# Surrogate-model predictions (not first-principles results)

Compound & Symmetry & Case & Theory & Remark & (0/-) charge transition level above the VBM [eV] \\
\hline
CdAl3Sb5 & P2221 & Ti on Al's site & ML-r2SCAN+rVV10 with HSE06 band edges & further charges may be stable & 0.94 \\
ZrTiO4 & P2/c & Mn on Ti's site & ML-r2SCAN with HSE06 band edges & further charges may be stable & 2.88 \\
hafnium sulfide (HfS2) & P6_3/mmc, #194 & substitutional antimony on the hafnium site (Sb(Hf)) & ML-HSE06 & further charges may be stable & 1.38 \\
AgGaTeS & I2_12_12_1, #24 & tellurium vacancy defect (Vac(Te)) & ML-HSE06 & further charges may be stable & 1.07 \\
Mg2SnSiP4 & I-4, #82 & substitutional antimony on the tin site (Sb(Sn)) & ML-r2SCAN with HSE06 band edges & further charges may be stable & 2.07 \\
eulytine-type Bi4Ge3O12 & - & substitutional aluminum on the germanium site (Al(Ge)) & ML-r2SCAN with HSE06 band edges & further charges may be stable & 0.76 \\
Mg5Cd15Te4Se16 & R3m, #160 & tellurium on the cadmium site (Te(Cd)) & ML-DD-RSH-CAM & further charges may be stable & 1.50 \\
In2S3 & Cc & interstitial In & ML-r2SCAN with HSE06 band edges & further charges may be stable & 2.18 \\
CuGa3As2Se2 & P-4m2, #115 & substitutional magnesium on the gallium site (Mg(Ga)) & ML-HSE06 & further charges may be stable & 0.05 \\
magnesium aluminum selenide (MgAl2Se4) & R-3m, #166 & substitutional vanadium on the magnesium site & ML-HSE06 & further charges may be stable & 2.31 \\
Cu2BeSiS4 & I-42m, #121 & substitutional nitrogen on the sulfur site (N(S)) & ML-DD-RSH-CAM & further charges may be stable & 1.18 \\
Zn3Mo2O9 & P21/m & interstitial H & ML-r2SCAN with HSE06 band edges & further charges may be stable & 4.04 \\
NbAsS4 & Pna2_1, #33 & interstitial niobium (Nb(i)) & ML-HSE06 & further charges may be stable & 1.25 \\
calcium gallium nitride (Ca6GaN5) & P6_3/mcm, #193 & substitutional lithium on the calcium site (Li(Ca)) & ML-HSE06 & further charges may be stable & 0.65 \\
barium silver scandium selenide (BaAgScSe3) & P2_1/m, #11 & substitutional potassium on the barium site (K(Ba)) & ML-HSE06 & further charges may be stable & 0.04 \\
strontium aluminum tantalum oxide (Sr4AlTaO8) & P2_1/c, #14 & tantalum vacancy defect (Vac(Ta)) & ML-r2SCAN with HSE06 band edges & further charges may be stable & 1.55 \\
BeAu2SiS4 & I222 & Au vacancy & ML-r2SCAN with HSE06 band edges & further charges may be stable & 0.12 \\
CaGeHfO5 & C2/c & V on Hf's site & ML-r2SCAN with HSE06 band edges & further charges may be stable & 3.52 \\
CaSiN2 & P21/c & Si on N's site & ML-HSE06 & further charges may be stable & 2.03 \\
SrSc2(TeO3)4 & P-1, #2 & substitutional nitrogen on the oxygen site (N(O)) & ML-HSE06 & further charges may be stable & 1.51 \\
Sr7Hf(BO3)6 & R-3, #148 & substitutional nitrogen on the oxygen site (N(O)) & ML-HSE06 & further charges may be stable & 2.28 \\
Zn3Cu9P5Se2S14 & R3, #146 & copper vacancy defect (Vac(Cu)) & ML-DD-RSH-CAM & further charges may be stable & 0.16 \\
barium tin phosphide (BaSnP2) & R3m, #160 & interstitial phosphorus (P(i)) & ML-r2SCAN with HSE06 band edges & further charges may be stable & 0.46 \\
C16H8O8Th & C2/c, #15 & substitutional nitrogen on the oxygen site (N(O)) & ML-r2SCAN with HSE06 band edges & further charges may be stable & 2.03 \\
beryllium molybdenum telluride (BeMo3Te4) & P-1, #2 & tellurium vacancy defect (Vac(Te)) & ML-DD-RSH-CAM & further charges may be stable & 0.76 \\
zinc tantalum oxide (ZnTa2O6) & Imm2, #44 & tantalum vacancy defect (Vac(Ta)) & ML-HSE06 & further charges may be stable & 1.36 \\
SiP2 & Pbam, #55 & substitutional hydrogen on the phosphorus site (H(P)) & ML-HSE06 & further charges may be stable & 1.59 \\
Mg2CdZn2Te5 & I-4m2 & Nd on Cd's site & ML-r2SCAN+rVV10 with HSE06 band edges & further charges may be stable; 4f levels left out & 2.22 \\
PdSeO3 & P21/m & N on O's site & ML-HSE06 & further charges may be stable & 1.46 \\
K2Li2TiO4 & P21/c & Li on K's site & ML-r2SCAN with HSE06 band edges & further charges may be stable & 5.40 \\
AgCdAlTe3 & Cm & Si on Al's site & ML-HSE06 & further charges may be stable & 1.06 \\
cerium hafnium thorium selenide (CeHf8Th3Se24) & C2, #5 & substitutional yttrium on the thorium site (Y(Th)) & ML-r2SCAN with HSE06 band edges & further charges may be stable & 0.11 \\